Properties predicted by machine learning (not calculations).

1. a-Zn27.8Si7.1Ga5.7In3.5O55.8: ML-r2SCAN+rVV10 (remark: a learned potential made the glass) formation energy E_f -1.9 eV atom⁻¹
2. amorphous silicon-arsenic-sulfur (60 at.% Si, 18 at.% As and 22 at.% S): ML-r2SCAN+rVV10 (remark: a learned potential made the glass) formation energy E_f -0.1 eV atom⁻¹
3. a-Hf23Zr7.8Y3O66.2: ML-r2SCAN+rVV10 (remark: a learned potential made the glass) formation energy E_f -3.7 eV atom⁻¹
4. amorphous Ni64B17Hf19: ML-r2SCAN meta-GGA (remark: a learned potential made the glass) formation energy E_f -0.3 eV atom⁻¹
5. amorphous Bi44Si37Zr19 oxide: ML-r2SCAN+rVV10 (remark: a learned potential made the glass) formation energy E_f -2.5 eV atom⁻¹
6. amorphous hafnium-arsenic-selenium (50 at.% Hf, 26 at.% As and 24 at.% Se): ML-r2SCAN+rVV10 (remark: a learned potential made the glass) formation energy E_f -1.0 eV atom⁻¹
7. amorphous Hf85Al8Si7 oxide: ML-r2SCAN+rVV10 (remark: a learned potential made the glass) formation energy E_f -3.6 eV atom⁻¹
8. amorphous Zr48La31Al21 oxide: ML-r2SCAN+rVV10 (remark: a learned potential made the glass) formation energy E_f -3.6 eV atom⁻¹